Surrogate-model predictions

formula & symmetry & system & method & result \\
\hline
α-Al2O3 & - & first-neighbour pair formed by a single Nb atom replacing Al and the F-on-O substitution & ML-estimated HSE06 & energy lowering upon pairing, F_O(-1) + Nb_Al(-2) → F_O–Nb_Al(-3) 2.34 eV \\
4H-SiC & P63mc & La atom occupying a C site next to an O interstitial & ML-predicted HSE06 & binding energy for all-neutral constituents 1.53 eV \\